Estimated by a model fitted to DFT

Q: What does surrogate r²SCAN give for In migration by the interstitial mechanism in SiC [P63mc] (4H, charge +1)?
A: The migration barrier is 2.13 eV.

Q: What does ML-r²SCAN give for gallium hopping between interstitial positions in Al₂O₃ [R3̄c, rhombohedral] (corundum, q = -1)?
A: The migration barrier is 1.71 eV.